Estimates, from a fitted model

# ML-estimated total thermal conductivity [W/(m K)]; ML-estimated Vickers hardness [GPa]
Li₀.₇Ag₀.₃InSe₂: 1.59 1.6
Na2Hg3S3O10: 1.28 1.8
Al₄Pd₃Pr: 29.7 7.6
Ba4S7: 1.63 1.6
SbSe₃Tl₃: 0.318 0.58
CdKSb: 1.64 1.2
CoGa₂GeSe₆: 1.85 3.5
O₆PdTa₂: 7.0 10
neodymium magnesium titanate: 3.09 10
Ni2CdS4: 2.85 3.3
InRbTe₂: 0.94 0.9
Cs7Mn4Te8: 0.73 0.74
Ba11Co2Sn6Te21S4: 0.53 1.6
Ti₀.₈₀₇Cr₀.₂S₂: 2.59 2.3
NiSe₆V₃: 2.22 3.7
Ag₂Se₃Si: 0.216 1.5
Ag₁₂Al₃CsTe₁₁: 0.244 1.2
Sc0.8Yb0.2BO3: 8.0 9
Cd₀.₈₅Ca₀.₁₅F₂: 1.85 2.0
BaAgAs2: 1.29 2.8
Bi₁₈CdEu₂₁Zn₃ (#12): 1.00 1.5
LiCdBi: 2.51 1.4
CrO₆Y₃: 4.15 11
P₄Sn₃ (#176): 3.77 2.7